Machine-learning estimates, not calculations

Compound	Theory	Remark	Work of separation [J/m²]
hexagonal MoC(10-10)/cubic RbAu(110)	ML-estimated r2SCAN+rVV10	this method failed a lab check: work of separation	1.38
R-3 MgPdF6(01-12) on Pbca HfO2(010)	ML-estimated r2SCAN+rVV10	-	1.49